Machine-learning estimates, not calculations

ML-estimated r2SCAN+rVV10 run on tetragonal GeO₂(101) grown on hexagonal BeO(101̄0) finished: work per unit area to separate the interface into two free surfaces = 1.7 J/m²
ML-estimated r2SCAN+rVV10 run on VB(111)–Cu(001) interface (remark: this method has passed no lab check, and failed one on pairs that react) finished: reversible work per unit area to separate the interface into two free surfaces = 3.83 J/m²